Surrogate-model predictions

{"compound": "Mo₂C (010) on a TbVO₄ (110) substrate", "method": "ML-estimated r²SCAN+rVV10", "remark": "this method failed a lab check: work of separation", "work of separation [J/m²]": 1.91}
{"compound": "BaO (110) (rock salt structure) covered by Bi (0001)", "method": "ML-estimated r²SCAN+rVV10", "remark": "this method failed a lab check: a work of adhesion's change between two substrates", "work of separation [J/m²]": 0.64}
{"compound": "Sr₂SnS₄ (100) on a TlCl (110) substrate", "method": "ML-estimated r²SCAN+rVV10", "work of separation [J/m²]": 0.5}
{"compound": "SrCuAs (101̄2) on a Mg₂NF (101) substrate", "method": "ML-estimated r²SCAN+rVV10", "work of separation [J/m²]": 1.03}
{"compound": "NbC (001) (rock salt structure) covered by CuPd (110)", "method": "ML-estimated r²SCAN+rVV10", "remark": "this method has passed no lab check, and failed one on pairs that react", "work of separation [J/m²]": 2.68}
{"compound": "CuPd(110) on KCl(110) (rock salt structure)", "method": "ML-estimated r²SCAN+rVV10", "remark": "this method failed a lab check: a work of adhesion's change between two substrates", "work of separation [J/m²]": 0.63}
{"compound": "I-42d CuPN2(101) on Pmn21 Te2SO7(010)", "method": "ML-estimated r²SCAN+rVV10", "work of separation [J/m²]": 0.85}
{"compound": "MgSe (100) on a CaZnF₄ (001) substrate", "method": "ML-estimated r²SCAN+rVV10", "work of separation [J/m²]": 1.17}
{"compound": "Fm-3m ThP(100) on R-3m Ca2AsI(10-14)", "method": "ML-estimated r²SCAN+rVV10", "remark": "this method failed a lab check: work of separation", "work of separation [J/m²]": 0.54}
{"compound": "SiTe₂ (011̄1) on a PtGe (001) substrate", "method": "ML-estimated r²SCAN+rVV10", "work of separation [J/m²]": 1.14}
{"compound": "Sc(0001) on Ta2C(0001) (anti-CdI2 structure)", "method": "ML-estimated r²SCAN+rVV10", "remark": "this method has passed no lab check, and failed one on pairs that react", "work of separation [J/m²]": 4.12}
{"compound": "LaMg₃ (110) on a Cu₂GeS₃ (010) substrate", "method": "ML-estimated r²SCAN+rVV10", "remark": "this method failed a lab check: work of separation", "work of separation [J/m²]": 2.16}
{"compound": "V (100) on a Ti₈C₅ (011̄2) substrate", "method": "ML-estimated r²SCAN+rVV10", "work of separation [J/m²]": 4.87}
{"compound": "P6/mmm CoSn(20-21) on P63/mmc Ti2AlC(0001)", "method": "ML-estimated r²SCAN+rVV10", "work of separation [J/m²]": 3.94}
{"compound": "MnPS₃ (001) on a 6H SiC (0001)B substrate", "method": "ML-estimated r²SCAN+rVV10", "work of separation [J/m²]": 0.84}
{"compound": "I4/mmm WSi2(101) on I4/m Ti5Te4(110)", "method": "ML-estimated r²SCAN+rVV10", "work of separation [J/m²]": 1.2}